Calculated results with some random noise added

compound; space group; system; functional; binding energy E_b for neutral pair from neutral constituents (energy released on pairing) [eV]
zinc-blende GaAs; F-43m; Be on Ga's site next to Se on As's site; approximate HSE; 2.65